These calculated values have been blurred a little, so none is exact.

What does approximate r2SCAN+rVV10 with HSE06 band edges give for the ΔEv (BaMg2Sb2 relative to LaSeF) of the trigonal BaMg2Sb2(0001)/hexagonal LaSeF(0001) heterointerface? 1.07 eV.
Approximate r2SCAN+rVV10 with HSE06 band edges puts the ΔEv (InAs relative to LaAlO3) for the cubic InAs(110)/cubic LaAlO3(110) heterointerface at about 2.4 eV.
The short answer is that the approximate r2SCAN+rVV10 with HSE06 band edges ΔEv (InN relative to ZnO) for the hexagonal InN(10-10)/hexagonal ZnO(11-20) heterointerface is about 0.6 eV.
We report the approximate r2SCAN+rVV10 with HSE06 band edges ΔEv (Zn2SnO4 relative to InVO4) for the orthorhombic Zn2SnO4(011) [spinel (111)]/orthorhombic InVO4(011) heterointerface as about 1.24 eV.
What does approximate r2SCAN+rVV10 with HSE06 band edges give for the ΔEv (AlInAs2 relative to GeO2) of the tetragonal AlInAs2(100) [zincblende (110)]/trigonal GeO2(10-11) heterointerface? about 3.5 eV.
In this work, the ΔEv (Mg2NF relative to BaMgF4) for the L-Mg2NF(001)/orthorhombic BaMgF4(010) heterointerface at the approximate r2SCAN+rVV10 with HSE06 band edges level is 4.9 eV.
Property: ΔEv (AgCu2PS4 relative to CaTe); system: the orthorhombic AgCu2PS4(010)/cubic CaTe(100) heterointerface; approximate r2SCAN+rVV10 with HSE06 band edges value: about -0.8 eV.
With the approximate r2SCAN+rVV10 with HSE06 band edges functional, the ΔEv (MoO3 relative to Mg3NF3) for the orthorhombic MoO3(100)/cubic Mg3NF3(100) heterointerface works out to -0.9 eV.
The approximate r2SCAN+rVV10 with HSE06 band edges functional places the ΔEv (YTaO4 relative to In2Ge2O7) for the monoclinic YTaO4(010)/monoclinic In2Ge2O7(110) heterointerface at 0.1 eV.
System: Imma Ca3GeO(100) on R-3c AlF3(10-14); functional: approximate r2SCAN+rVV10 with HSE06 band edges; ΔEv (Ca3GeO relative to AlF3): about 8.4 eV.
According to approximate r2SCAN+rVV10 with HSE06 band edges, the ΔEv (BaSiO3 relative to MoS2) for the orthorhombic BaSiO3(001)/hexagonal MoS2(0001) heterointerface equals -1.27 eV.
Q: What is the approximate r2SCAN+rVV10 with HSE06 band edges ΔEv (YCuO2 relative to HfZrO4) for the hexagonal YCuO2(10-10)/triclinic HfZrO4(001) [baddeleyite (001)] heterointerface? A: 1.22 eV.
This section concerns Ibam Ba2ZnSb2(010) on I4/mmm CsAuCl3(112), whose ΔEv (Ba2ZnSb2 relative to CsAuCl3) in approximate r2SCAN+rVV10 with HSE06 band edges is about 1.1 eV.
In the approximate r2SCAN+rVV10 with HSE06 band edges description of the cubic InSb(110)/orthorhombic BaTiO3(010) heterointerface, the ΔEv (InSb relative to BaTiO3) is about 3.0 eV.
With approximate r2SCAN+rVV10 with HSE06 band edges, the ΔEv (LaYO3 relative to GaSb) for the orthorhombic LaYO3(001)/cubic GaSb(110) heterointerface is about -2.69 eV.
Within the approximate r2SCAN+rVV10 with HSE06 band edges approximation, the ΔEv (Ba2OTe relative to HfZrO4) for the tetragonal Ba2OTe(001)/monoclinic HfZrO4(001) [ferroelectric hafnia (100)] heterointerface takes the value about 2.79 eV.
